Estimated by a model fitted to DFT

We ran ML-estimated HSE06 on a complex of Ge substituting for Zn and Na on the Zn site in wurtzite ZnO and found that its fixed-charge binding energy (q = +1) is 1.11 eV. We ran ML-predicted HSE06 on Cu on Ga's site next to In on Ga's site in beta-Ga2O3 in C2/m (remark: shallow levels aren't counted) and found that its (+1/0) level measured from the valence band maximum is 0.57 eV. When the C_Ga-Hf_Ga pair in wurtzite GaN is calculated with surrogate HSE06 (remark: shallow levels aren't counted), the transition level above valence band (+1/0) is 3.02 eV. We ran ML-estimated r2SCAN on vacancy-assisted Mo on Ag sites (with V_Ag) in Ag in Fm-3m (fcc) and found that its migration barrier is 0.69 eV. When a Re_Ga substitution next to tungsten substituting for gallium in crystalline InGaZnO4, with Ga and Zn ordered in rows is calculated with ML-HSE06, the complex binding energy, Re_Ga(+3) + W_Ga(+3) → Re_Ga–W_Ga(+6) is -2.19 eV. When an interstitial O atom and the C-on-La substitution on neighbouring sites in A-La2O3 is calculated with ML-estimated HSE06 (remark: shallow levels aren't counted), the transition level above valence band (+4/+3) is 0.45 eV. We ran ML-predicted HSE06 on a complex of magnesium at a hafnium site and titanium replacing a hafnium atom in hafnon, HfSiO4 (remark: shallow levels aren't counted) and found that its ε(-3/-4) − E_V is 7.06 eV. We ran ML-predicted HSE06 on B in place of one Sn atom beside an Al atom occupying a Sn site in rutile SnO2 and found that its fixed-charge binding energy (q = +2) is 0.97 eV. We ran ML-predicted HSE06 on C on the Hf site paired with a Ti_Hf substitution in HfZrO4 in Pc (an ordered alloy) (remark: shallow levels aren't counted) and found that its +4/+3 ionization level above the VBM is 0.32 eV. We ran surrogate HSE06 on interstitial chromium beside boron at a carbon site in 3C-SiC in F-43m and found that its pair binding energy (B_C(0) + Cr_i(+2) → B_C–Cr_i(+2)) is 2.06 eV. When substitutional Re on the In site in the first coordination shell of Sn at a site normally held by In in bixbyite In2O3 is calculated with ML-predicted HSE06, the binding energy (positive if they attract) (between neutral defects) is -0.27 eV. We ran ML-predicted HSE06 on a potassium atom at an interstitial site beside interstitial potassium in cubic GaAs and found that its complex binding energy for total charge 0 is -0.18 eV. We ran ML-estimated HSE06 on tellurium in place of one oxygen atom next to substitutional zirconium on the silicon sublattice in alpha-quartz SiO2 in P3221 and found that its binding energy at E_F = mid-gap is 0.49 eV. We ran ML-predicted HSE06 on a complex of substitutional As on the Si sublattice and Be at a Si site in silicon and found that its binding energy for E_F pinned at mid-gap is 1.12 eV. When a nearest-neighbor pair of Re substituting for Mo and a B atom occupying a Mo site in bulk 2H-MoS2 is calculated with ML-HSE06, the binding energy when E_F lies at mid-gap is 0.88 eV. We ran ML-estimated HSE06 on the Cl_O-Re_Mg complex in periclase (MgO) (remark: shallow levels aren't counted) and found that its transition level above valence band (+1/0) is 5.23 eV.